Surrogate-model predictions for possibly hypothetical materials (not first-principles results):

When Cu4Ga3Li3Sc4Si in R3m, no. 160 is calculated with ML-DFT (r2SCAN), the G is 58 GPa. We ran ML-r2SCAN+rVV10 on Br4CsKRbTl in P2/m, no. 10 and found that its G is 6 GPa.